the Rb<sub>2</sub>SnCl<sub>6</sub>(111) [Fm-3m]/MgCl<sub>2</sub>(0001) [P-3m1] heterojunction was studied in ML-r²SCAN+rVV10 with HSE06 band edges, where its valence offset (film less substrate) equals 1.21 eV. Within ML-r²SCAN, NaScP<sub>2</sub>S<sub>6</sub> (No. 43) is found to have a mean electron effective mass of 4.0 electron masses.